These calculated values have been blurred a little, so none is exact

| formula | symmetry | case | method | remark | migration barrier in all three dimensions [eV] |
|---|---|---|---|---|---|
| BAs | F-43m | F migration by the interstitial mechanism, zinc-blende, charge +1 | approximate r²SCAN | At the lowest form or the saddle a carrier is only weakly bound, and spreads over much of the supercell; The program warned of excitonic_instability at the lowest form or on the highest hop, so an electronic state may not be the lowest | 1.69 |
| garnet Y₃Al₅O₁₂ | Ia-3d, No. 230 | migration of the Ga interstitial, 1+ charge state | approximate r²SCAN | - | 0.96 |
| bixbyite Y₂O₃ | Ia-3, No. 206 | Al–vacancy pair moving on the Y sublattice, 3- charge state | approximate HSE06 | - | 2.49 |
| zircon-type HfSiO₄ | I4₁/amd, No. 141 | F–vacancy pair moving on the O sublattice, 1+ charge state | approximate HSE06 | - | 4.39 |
| fcc Au | Fm-3m, No. 225 | migration of the H interstitial | approximate r²SCAN | - | 0.73 |